junction between Ga₀.₂₅In₀.₇₅As and Al₀.₃₇₅In₀.₆₂₅As grown on GaSb(001); ML-HSE06 with spin–orbit coupling (remark: this method failed a lab check); VBO (first layer − the second layer) 0.1 eV
GaAs0.6875Sb0.3125/In0.1875Al0.8125As on GaSb(001); ML-HSE06 with spin–orbit coupling (remark: this method failed a lab check); VBO (first layer − the second layer) 0.6 eV
GaAs/Al0.0625Ga0.9375As on Al0.875Ga0.125P(001); ML-HSE06 with spin–orbit coupling (remark: this method failed a lab check); VBO (first layer − the second layer) 0.0 eV
junction between Mg₀.₀₆₂₅Cd₀.₉₃₇₅S and AlAs grown on InP(001); ML-HSE06 with spin–orbit coupling (remark: this method failed a lab check); VBO (first layer − the second layer) -1.2 eV
In0.3125Ga0.6875P/In0.25Al0.75P on In0.25Al0.75P(001); ML-HSE06 with spin–orbit coupling (remark: this method failed a lab check); VBO (first layer − the second layer) 0.4 eV
junction between Ge and Sn₀.₀₃₁₂₅Ge₀.₉₆₈₇₅ grown on GaAs(001); ML-HSE06 with spin–orbit coupling (remark: this method failed a lab check); VBO (first layer − the second layer) -0.1 eV
junction between Ga₀.₀₆₂₅In₀.₉₃₇₅As and In₀.₈₁₂₅Ga₀.₁₈₇₅As₀.₈₇₅Sb₀.₁₂₅ grown on In₀.₃₇₅Ga₀.₆₂₅Sb(001); ML-HSE06 with spin–orbit coupling (remark: this method failed a lab check); VBO (first layer − the second layer) -0.1 eV
Hg0.6875Cd0.3125Te/Hg0.1875Cd0.8125Se0.25Te0.75 on CdTe(001); ML-HSE06 with spin–orbit coupling (remark: this method failed a lab check); VBO (first layer − the second layer) 0.3 eV
In0.25Ga0.75As/AlAs0.4375P0.5625 on GaAs(001); ML-HSE06 with spin–orbit coupling (remark: this method failed a lab check); VBO (first layer − the second layer) 0.9 eV
junction between Ga₀.₁₈₇₅Al₀.₈₁₂₅As and In₀.₂₅Al₀.₇₅As₀.₇₅P₀.₂₅ grown on InAs(001); ML-HSE06 with spin–orbit coupling (remark: this method failed a lab check); VBO (first layer − the second layer) 0.1 eV
junction between Ga₀.₉₃₇₅In₀.₀₆₂₅As and Ga₀.₆₈₇₅In₀.₃₁₂₅P grown on GaAs(001); ML-HSE06 with spin–orbit coupling (remark: this method failed a lab check); VBO (first layer − the second layer) 0.4 eV
In0.4375Ga0.5625Sb/In0.6875Al0.3125As on InP(001); ML-HSE06 with spin–orbit coupling (remark: this method failed a lab check); VBO (first layer − the second layer) 1.1 eV